Surrogate-model predictions

[ML-predicted r2SCAN+rVV10] hexagonal Ti₂AlC (0001)/orthorhombic RuAs₂ (001) stack (remark: this method failed a lab check: work of separation): work of separation = 4.55 J/m^2
[ML-predicted r2SCAN+rVV10] orthorhombic Nb₃B₄ (001)/orthorhombic Rb₂PtS₂ (001) stack (remark: this method failed a lab check: work of separation): work of separation = 0.36 J/m^2
[ML-predicted r2SCAN+rVV10] cubic RbCaF₃ (110)/orthorhombic PtO₂ (010) stack: work of separation = 1.34 J/m^2
[ML-predicted r2SCAN+rVV10] trigonal SiTe₂ (0001)/cubic ScPtSb (110) stack (remark: this method failed a lab check: work of separation): work of separation = 0.94 J/m^2
[ML-predicted r2SCAN+rVV10] Pm-3m Fe4N(110) on Fm-3m MgS(100) (remark: this method failed a lab check: work of separation): work of separation = 1.53 J/m^2
[ML-predicted r2SCAN+rVV10] α-Ta (111)/L12 VIr₃ (111) stack: work of separation = 5.01 J/m^2
[ML-predicted r2SCAN+rVV10] Fm-3m NdSb(100) on R-3m Bi2Te3(0001) (remark: this method failed a lab check: work of separation): work of separation = 0.41 J/m^2
[ML-predicted r2SCAN+rVV10] α-Pt₂Si (100)/TaN (112̄0) (P6̄m2) stack: work of separation = 3.18 J/m^2
[ML-predicted r2SCAN+rVV10] hexagonal YGa₂ (0001)/orthorhombic Ru₂Si (100) stack: work of separation = 4.25 J/m^2
[ML-predicted r2SCAN+rVV10] hexagonal TiSe (101̄0)/cubic YB₁₂ (100) stack: work of separation = 1.75 J/m^2
[ML-predicted r2SCAN+rVV10] Ni(001) on Ta3N5(011) (pseudobrookite structure) (remark: this method failed its lab check): work of separation = 2.39 J/m^2
[ML-predicted r2SCAN+rVV10] Pm-3m TbHg(111) on P63/mmc TiSe(10-10): work of separation = 1.75 J/m^2
[ML-predicted r2SCAN+rVV10] cubic NiMnSb (100)/palmierite-type Sr₃V₂O₈ (011̄2) stack (remark: this method failed a lab check: work of separation): work of separation = 1.15 J/m^2
[ML-predicted r2SCAN+rVV10] Ca (111) on MoC (101̄1) (remark: this method has passed no lab check, and failed one on pairs that react): work of separation = 2.35 J/m^2
[ML-predicted r2SCAN+rVV10] P-3m1 HfTe2(0001) on P21/m HfS3(001) (remark: this method failed a lab check: work of separation): work of separation = 0.28 J/m^2
[ML-predicted r2SCAN+rVV10] fcc Cu (111)/rhombohedral NaErS₂ (101̄1) stack (remark: this method failed a lab check: work of separation): work of separation = 1.1 J/m^2
[ML-predicted r2SCAN+rVV10] cubic CoGa (110)/orthorhombic SrHfO₃ (101) stack (remark: this method failed a lab check: work of separation): work of separation = 1.39 J/m^2
[ML-predicted r2SCAN+rVV10] Ca (001) on tetragonal zirconia-structured ZrO₂ (001) (remark: this method failed a lab check: a work of adhesion's change between two substrates): work of separation = 1.53 J/m^2
[ML-predicted r2SCAN+rVV10] anti-ThCr2Si2-type Gd₂BiO₂ (001)/α-W (111) stack: work of separation = 3.3 J/m^2
[ML-predicted r2SCAN+rVV10] Cmc21 WP2(010) on Pbcn AlTaO4(010) (remark: this method failed a lab check: work of separation): work of separation = 0.46 J/m^2
[ML-predicted r2SCAN+rVV10] cubic Yb (111)/tetragonal CaHCl (001) stack (remark: this method failed a lab check: work of separation): work of separation = 0.34 J/m^2
[ML-predicted r2SCAN+rVV10] Hf (0001) on MoC (101̄0) (remark: this method has passed no lab check, and failed one on pairs that react): work of separation = 5.82 J/m^2
[ML-predicted r2SCAN+rVV10] monoclinic Ta₂Te₃ (201̄)/cubic GaAs (110) stack (remark: this method failed a lab check: work of separation): work of separation = 0.26 J/m^2
[ML-predicted r2SCAN+rVV10] α-Pt₂Si (112)/tetragonal BiOCl (001) stack (remark: this method failed a lab check: work of separation): work of separation = 0.38 J/m^2